| Formula | Theory | Remark | Work of separation [J/m^2] |
|---|---|---|---|
| Ir(001)/LaInO₃(100) interface | ML-r2SCAN+rVV10 | this method failed a lab check | 2.29 |
| Al₃Sc(111)/NiGe(011) interface | ML-r2SCAN+rVV10 | this method failed a lab check | 2.26 |
| Tl(0001)/PtSi(011) interface | ML-r2SCAN+rVV10 | this method failed a lab check | 1.39 |
| Ag(001)/NiSi(111) interface | ML-r2SCAN+rVV10 | this method failed a lab check | 2.21 |